Properties predicted by machine learning for known or invented materials (not calculations):

We ran ML-r²SCAN+rVV10 with HSE06 band edges on Cu(111) in contact with α-cristobalite-structured SiO2(001) and found that its electron barrier height is 3.45 eV.
We ran ML-r²SCAN+rVV10 with HSE06 band edges on Pt(111) in contact with Ti-terminated CaTiO3(010) and found that its electron barrier height is 1.11 eV.
When V(110) in contact with YF3(001) is calculated with ML-r²SCAN+rVV10 with HSE06 band edges, the electron barrier height is 3.39 eV.
When Os(0001) in contact with SrMoO4(112) is calculated with ML-r²SCAN+rVV10 with HSE06 band edges, the electron barrier height is 1.23 eV.
We ran ML-r²SCAN+rVV10 with HSE06 band edges on Pb(111) in contact with B2O3(01−11) and found that its electron barrier height is 2.64 eV.
We ran ML-r²SCAN+rVV10 with HSE06 band edges on Cu3Au(111) on HfGeO4(001) (scheelite structure) and found that its electron barrier height is 1.84 eV.
When Pb(111) in contact with YPO4(100) is calculated with ML-r²SCAN+rVV10 with HSE06 band edges, the electron barrier height is 3.32 eV.
When Fe(110) in contact with baddeleyite-structured ZrO2(111) is calculated with ML-r²SCAN+rVV10 with HSE06 band edges, the electron barrier height is 1.27 eV.